Properties predicted by machine learning for known or invented materials.

formula  space group  case  functional  remark  result
C16H12Co3W2O16  P-1, no. 2  -  ML-r2SCAN+rVV10  -  valence-band hole effective mass 17.0 m₀
Nb3Sb2Te5  I-43m, no. 217  oxygen incorporated on the tellurium sublattice, under the most favorable growth conditions for the defect  ML-r2SCAN with HSE06 band edges  further charges may be stable  energy of defect formation with the Fermi level at the gap centre 3.19 eV